formula	symmetry	method	real part of the refractive index for E ∥ c at 589 nm
Rb3NaI2Cl2	No. 40	ML-r2SCAN+rVV10 shifted to the HSE06 gap	1.69
HoScTe3 (holmium scandium telluride)	No. 62	ML-r2SCAN shifted to the HSE06 gap	3.98
La2H4S	No. 166	ML-r2SCAN shifted to the HSE06 gap	2.56
Ca27LaHoAs6Se21	No. 123	ML-r2SCAN shifted to the HSE06 gap	2.72